Predictions of a model fitted to DFT for known or invented materials (not calculations)

ML-r2SCAN+rVV10 run on 1L-SnS2 on a NbC(100) electrode finished: unrelaxed work of separation W_sep = 1.09 J/m^2
ML-r2SCAN+rVV10 run on 1L-HfS2 on a Cd(10-10) electrode finished: unrelaxed work of separation W_sep = 0.45 J/m^2
ML-r2SCAN+rVV10 run on 1L-MoTe2 on a Bi(0001) electrode finished: unrelaxed work of separation W_sep = 0.30 J/m^2
ML-r2SCAN+rVV10 run on monolayer ZrS2 on Mg(10-10) finished: unrelaxed work of separation W_sep = 1.13 J/m^2